Learned estimates of DFT results for known or invented materials:

We ran ML-r2SCAN meta-GGA on Ca2Cu3Si2 (space group No. 12) and found that its total magnetic moment per atom is 0.000 μ_B/atom.

We ran ML-r2SCAN meta-GGA on Nd6SbO12 (space group No. 148) (remark: 4f moments left out) and found that its total magnetic moment per atom is 0.069 μ_B/atom.